Estimated by a model fitted to DFT

La₄Ti₃O₁₂(101̄4) covered by FePt(001) by estimated r2SCAN+rVV10 (remark: this method failed a lab check: work of separation) → work of interfacial separation 1.35 J/m^2
GaP(110) covered by NiAl(110) by estimated r2SCAN+rVV10 (remark: this method failed a lab check: work of separation) → work of interfacial separation 1.47 J/m^2
Fm-3m NbC(100) on Fm-3m Mg2Sn(110) by estimated r2SCAN+rVV10 (remark: this method failed a lab check: work of separation) → work of interfacial separation 1.06 J/m^2
TiRe(110) covered by BaPd(010) by estimated r2SCAN+rVV10 → work of interfacial separation 1.98 J/m^2
Ga₂AsP(100) [zincblende (110)] covered by CoPt(100) by estimated r2SCAN+rVV10 (remark: this method failed a lab check: work of separation) → work of interfacial separation 2.67 J/m^2
Pnnm Pd2B(110) on C2/c BiO2(100) by estimated r2SCAN+rVV10 (remark: this method failed a lab check: work of separation) → work of interfacial separation 1.08 J/m^2
Co₂B(101) covered by MoB(001) by estimated r2SCAN+rVV10 → work of interfacial separation 4.87 J/m^2
V₆Si₅(110) covered by TmAu(111) by estimated r2SCAN+rVV10 → work of interfacial separation 2.95 J/m^2